Rough figures, taken from calculations and perturbed at random.

The approximate HSE06 charge-state transition level (−/0) under the CBM for Au on Si's site next to interstitial vanadium (V, which isn't a vacancy) in diamond cubic Si (Fd-3m) is about 0.1 eV.
Result for silicon in iridium at 550 K, approximate r²SCAN level, Gibbs free energy of grain boundary segregation: -1.00 eV.
According to approximate HSE06 + spin-orbit coupling, the hole barrier from In₀.₆₈₇₅Ga₀.₃₁₂₅P₀.₄₃₇₅Sb₀.₅₆₂₅ into Al₀.₅₆₂₅Ga₀.₄₃₇₅As₀.₂₅Sb₀.₇₅ for the In₀.₆₈₇₅Ga₀.₃₁₂₅P₀.₄₃₇₅Sb₀.₅₆₂₅–Al₀.₅₆₂₅Ga₀.₄₃₇₅As₀.₂₅Sb₀.₇₅ heterointerface on GaSb(001) equals about -0.09 eV.
As for Ge on Si's site next to Zn on Si's site in diamond cubic Si (Fd-3m), the binding energy of the complex for Ge(Si)⁰ + Zn(Si)⁰ -> (Ge(Si)–Zn(Si))⁰ (positive if bound) with approximate HSE06 comes out at 0.0 eV.
